Caption: tetragonal Rb1.44Mn2.5Ti5.5O16 [I4/m, No. 87] unit cell. ML-estimated cell parameter a: 9.14 ångströms.

Caption: tetragonal CoIn5Mg [P4/mmm, No. 123] unit cell. ML-estimated cell parameter a: 4.881 ångströms.

Caption: cubic PdCaH3 [Pm-3m, No. 221] unit cell. ML-estimated cell parameter a: 3.543 ångströms.

Caption: tetragonal FeCeSbO [P4/nmm, No. 129] unit cell. ML-estimated cell parameter a: 2.847 ångströms.